Output of a DFT surrogate for known or invented materials:

N on the O site (N(O)) in hexagonal yttrium scandate [P6_3cm] was studied in ML-r2SCAN with HSE06 band edges (remark: further charges may be stable), where its transition level above valence band (0/-1) equals 2.04 eV.

Li on the Cd site (Li(Cd)) in tetragonal MgCdTe2 [P-4m2] was studied in ML-HSE06 (remark: further charges may be stable), where its transition level above valence band (0/-1) equals 0.24 eV.

Within ML-HSE06, Be on the Si site (Be(Si)) in orthorhombic YSi3N5 [P2_12_12_1] (remark: further charges may be stable) is found to have a transition level above valence band (0/-1) of 1.06 eV.

Within ML-r2SCAN, Be on the B site (Be(B)) in monoclinic VBO4 [P2_1] (remark: further charges may be stable) is found to have a transition level above valence band (0/-1) of 1.25 eV.

Within ML-r2SCAN+rVV10 with HSE06 band edges, C on Sn's site in Sc2SnO5 [Cmc21] (remark: further charges may be stable) is found to have a transition level above valence band (0/-1) of 4.57 eV.

Co on the Al site (Co(Al)) in rhombohedral CdAl4As4Se [R3m] was studied in ML-r2SCAN with HSE06 band edges (remark: further charges may be stable), where its transition level above valence band (0/-1) equals 0.71 eV.

A Se-on-Cu antisite defect (Se(Cu)) in rhombohedral CuAlTeSe [R3c] was studied in ML-r2SCAN+rVV10 with HSE06 band edges (remark: further charges may be stable), where its transition level above valence band (0/-1) equals 0.60 eV.

Within ML-r2SCAN with HSE06 band edges, C on the O site (C(O)) in tetragonal Zr3TiO8 [I-42m] (remark: further charges may be stable) is found to have a transition level above valence band (0/-1) of 2.94 eV.